Machine-learning estimates for real and hypothetical materials (not calculations):

ML-r²SCAN gives the HfGe<sub>2</sub>/BAs(110) interface an interface energy of 0.85 J/m². ML-r²SCAN predicts that NbRh3 on CdTe(110) has an interface energy of 1.15 J/m². ML-r²SCAN predicts that the CaAl<sub>2</sub>/AlGaN<sub>2</sub>(10-10) interface has an interface energy of 0.69 J/m². ML-r²SCAN gives Mo2S3 on SiGe(110) an interface energy of 0.65 J/m². ML-r²SCAN predicts that the Ni<sub>2</sub>Ge/GaN(0001) interface has an interface energy of 1.69 J/m². ML-r²SCAN gives the Ti<sub>3</sub>Pt<sub>5</sub>/diamond(110) interface an interface energy of 3.96 J/m². ML-r²SCAN gives NiSb on AlGaAs2(110) an interface energy of 0.93 J/m². ML-r²SCAN predicts that GdSi on InAlAs2(110) has an interface energy of -0.25 J/m². ML-r²SCAN predicts that the PtCoO<sub>2</sub>/diamond(110) interface has an interface energy of 3.30 J/m². ML-r²SCAN gives the MnSi/diamond(100) interface an interface energy of 4.50 J/m². ML-r²SCAN predicts that the IrGa/GaAs(110) interface has an interface energy of 0.81 J/m². ML-r²SCAN predicts that Mo3Ge on AlAs(001) has an interface energy of 1.55 J/m². ML-r²SCAN predicts that ZrRu on O-terminated diamond(001) has an interface energy of -5.15 J/m². ML-r²SCAN gives Nb2Se3 on diamond(001) an interface energy of 4.43 J/m². ML-r²SCAN gives TaSi2 on GaN(000-1) an interface energy of 1.77 J/m². ML-r²SCAN predicts that the FeGe/BeTe(001) interface has an interface energy of 1.63 J/m². ML-r²SCAN gives the TiP/ZnO(000-1) interface an interface energy of -1.64 J/m². ML-r²SCAN gives the HfRh<sub>3</sub>/Si(111) interface an interface energy of -1.09 J/m². ML-r²SCAN gives the PtIn<sub>2</sub>/Si(100) interface, with segregated Sn an interface energy of 0.81 J/m². ML-r²SCAN predicts that the ZrB<sub>2</sub>/AlAs(110) interface has an interface energy of 1.81 J/m². ML-r²SCAN gives NiAl on ZnS(001) an interface energy of 1.15 J/m². ML-r²SCAN gives the Ta<sub>2</sub>AlC/Si(111) interface, with segregated Te an interface energy of 0.89 J/m². ML-r²SCAN gives Ti2In5 on CdSe(0001) an interface energy of 0.24 J/m². ML-r²SCAN gives the V/ZnO(000-1) interface an interface energy of -2.80 J/m². ML-r²SCAN gives the ScIr/BeTe(001) interface an interface energy of 0.64 J/m². ML-r²SCAN gives the Ni<sub>2</sub>Ga<sub>3</sub>/Si(100) interface, with segregated B an interface energy of 1.09 J/m². ML-r²SCAN gives the Mn<sub>5</sub>Ge<sub>3</sub>/O-terminated diamond(110) interface an interface energy of 0.56 J/m². ML-r²SCAN predicts that the TiFe/c-BN(110) interface has an interface energy of 3.10 J/m². ML-r²SCAN gives CrB on diamond(001) an interface energy of 4.69 J/m². ML-r²SCAN gives the Y<sub>2</sub>Au/GaP(100) interface an interface energy of -1.36 J/m². ML-r²SCAN gives the RhAs/6H-SiC(000-1) interface an interface energy of 1.02 J/m². ML-r²SCAN gives the Sc<sub>5</sub>Si<sub>3</sub>/AlSb(110) interface an interface energy of 0.38 J/m².